Approximate values from a learned model for real and hypothetical materials (not calculations):

When a CsLiSe$_{2}$Zn(100) slab [I$\bar{4}$m2] (from the bulk band edges) is calculated with ML-r2SCAN meta-GGA, the ionization potential is 4.94 eV.
We ran ML-r2SCAN+rVV10 on a Cl$_{5}$Pb$_{2}$Rb(101) slab [I4/mcm] (from the bulk band edges) and found that its ionization potential is 7.06 eV.
We ran ML-r2SCAN+rVV10 on a Cs$_{2}$NiSb$_{2}$(110) slab [Cmcm] (from the bulk band edges) and found that its ionization potential is 2.11 eV.
We ran ML-HSE06 hybrid DFT on the (210) surface of LiCu3HfS4 [P-43m] (from the bulk band edges) and found that its ionization potential is 5.56 eV.
When an Al$_{4}$AsGaN$_{6}$(40$\bar{1}$) slab [C2/m] (from the bulk band edges) is calculated with ML-HSE06 hybrid DFT, the ionization potential is 5.40 eV.
We ran ML-HSE06 hybrid DFT on a CrCuO$_{4}$(011) slab [Cmcm] (from the bulk band edges) and found that its ionization potential is 8.83 eV.
We ran ML-r2SCAN meta-GGA on a Ca$_{2}$HfSe$_{4}$(100) slab [Cmmm] (from the bulk band edges) and found that its ionization potential is 5.30 eV.
When a Ca$_{4}$NPSe(001) slab [Cmcm] (from the bulk band edges) is calculated with ML-HSE06 hybrid DFT, the ionization potential is 2.75 eV.